Read every value below as a machine-learned estimate of what the stated method would give, not as a calculation or measurement. Some random noise has been added.

According to ML-r2SCAN+rVV10, the relaxed adhesion energy (work per area to split the interface, minimized over which surface keeps the impurity) for Sn(100) in contact with NbN(001) (rock salt structure) across an interface containing 1.3e15 boron atoms per square centimetre (remark: this method has passed no lab check, and failed one on pairs that react) equals 1.9 J/m².
The ML-r²SCAN prediction for the relaxed separation energy per unit area of Sr-terminated SrMoO₃(001) (cubic perovskite structure) coated with Cu(111), with boron at 1/2 monolayer coverage at the boundary (remark: not checked against measurements) is 1.7 J/m².
Density functional theory with ML-r²SCAN puts the relaxed work of separation for Mg(0001) bonded to W-terminated WC(0001) (tungsten carbide structure) with 4.6 atoms of sulfur per square nanometre in between (remark: not checked against measurements) at 1.2 J/m².
The ML-r2SCAN+rVV10 data give the relaxed separation energy per unit area for YVO₄(100) (zircon structure) coated with Re(0001), with 3.4e14 chromium atoms per square centimetre at the boundary (remark: this method failed a lab check: a work of adhesion's change between two substrates) as 1.2 J/m².
Question: For the Sn(100)-on-Ti-terminated Ti₃SiC₂(0001) (312 MAX structure) interface carrying a sheet density of 1.2e15 oxygen atoms per cm² (remark: this method has passed no lab check, and failed one on pairs that react), what is the relaxed interfacial work of separation in ML-r2SCAN+rVV10? Answer: 0.5 J/m².
Evaluating the relaxed separation work (lower of the values for leaving the impurity on the film or on the substrate) for the Ag(001)/HfGeO₄(001) (scheelite structure) junction incorporating an amount of oxygen equivalent to 0.69 ML (remark: this method failed a lab check: a work of adhesion's change between two substrates) with ML-r2SCAN+rVV10 gives about 0.50 J/m².
Here the separation energy per unit area (after relaxation, impurity kept on the side that minimizes the energy) for the interface between W(110) and NbO(110) (niobium monoxide structure) containing fluorine at an areal density of 9.0 nm^-2 (remark: not checked against measurements) is given by ML-r²SCAN as 0.3 J/m².
The entry for a layer of Nb(110) on a substrate of HfO₂(-111) (baddeleyite structure) with carbon at 1/4 monolayer coverage sandwiched between them (remark: not checked against measurements) records the ML-r²SCAN relaxed separation work (lower of the values for leaving the impurity on the film or on the substrate) as 1.5 J/m².
The ML-r2SCAN+rVV10 prediction for the work of separation of the In(101)/TiSi(210) (FeB structure) boundary decorated with an amount of manganese equivalent to 1/4 ML (remark: this method has passed no lab check, and failed one on pairs that react) is about 1.88 J/m².
As for the Al(001)/Ti-terminated TiB₂(0001) (aluminium diboride structure) junction incorporating 5.3 atoms/nm² of boron (remark: this method has passed no lab check, and failed one on pairs that react), the relaxed film-substrate work of separation with ML-r2SCAN+rVV10 comes out at 3.9 J/m².
ML-r²SCAN predicts the work of separation after relaxation for Au(001) on Si-terminated CoSi(111) (FeSi structure) with 3.8 atoms/nm² of boron where the two meet (remark: not checked against measurements) to be about 2.6 J/m².
For Pd(111) deposited over a sheet density of 4.0e14 carbon atoms per cm² on Si₂N₂O(110) (sinoite structure) (remark: this method failed its lab check), the ML-r2SCAN+rVV10 relaxed work of separation is 1.9 J/m².
The relaxed work of separation (cost per unit area of detaching the film, with the impurity on the more favourable face) for TiAl(101) bonded to Hf-terminated SrHfO₃(101) (orthorhombic perovskite structure) with an amount of boron equivalent to 0.80 ML in between (remark: this method failed a lab check: a work of adhesion's change between two substrates), according to ML-r2SCAN+rVV10, is about 1.7 J/m².
If ML-r²SCAN is used for NiAl(110) on Sc₂O₃(110) (bixbyite structure) with 1.2e15 atoms/cm² of fluorine trapped beneath the film (remark: not checked against measurements), the resulting work of separation is about 1.4 J/m².
